Machine-learning estimates, not calculations

RbLaS2(0001) with a Cu3Al(100) overlayer / surrogate r²SCAN+rVV10 (remark: this method failed a lab check: work of separation) / work of interfacial separation: 0.32 J/m^2
RbTmO2(0001) with an indium monoselenide (0001) [P63/mmc] overlayer / surrogate r²SCAN+rVV10 / work of interfacial separation: 0.27 J/m^2